Estimates for ideal, clean interfaces

surrogate r²SCAN+rVV10 predicts that a C2/c Cu$_{6}$Sn$_{5}$(100)/P4/nmm LaOF(100) junction (remark: this method failed a lab check: work of separation) has a separation work of 0.83 J m-2.
surrogate r²SCAN+rVV10 predicts that a P$\bar{3}$m1 Nd$_{2}$O$_{2}$Se(0001)/Fm$\bar{3}$m CaO(100) junction has a separation work of 0.82 J m-2.
surrogate r²SCAN+rVV10 gives a Pm$\bar{3}$m HfRu(110)/P2$_{1}$3 OsSi(110) junction (remark: this method failed a lab check: work of separation) a separation work of 4.97 J m-2.
surrogate r²SCAN+rVV10 gives a P$\bar{1}$ Nb$_{2}$Se$_{9}$(010)/Pnma MoO$_{3}$(100) junction a separation work of 0.29 J m-2.